Surrogate-model predictions

alpha-Al2O3 (R-3c), complex of Na substituting for Al and Te substituting for O
functional: estimated HSE06
binding energy of the pair in charge state -1: 1.87 eV

monoclinic Ga2O3, nearest-neighbour configuration of Te at a site normally held by O and Mg at a site normally held by Ga
functional: ML-predicted HSE06
pair binding energy for a Fermi level at the conduction band's bottom: 0.05 eV

4H-SiC, nearest-neighbor pair of palladium replacing a carbon atom and phosphorus in place of one carbon atom
functional: ML-predicted HSE06
binding energy evaluated at mid-gap: 0.08 eV

bixbyite In2O3, nearest-neighbor pair of interstitial Cu and a V_O vacancy
functional: ML-predicted HSE06
charge-neutral pair binding energy: 0.73 eV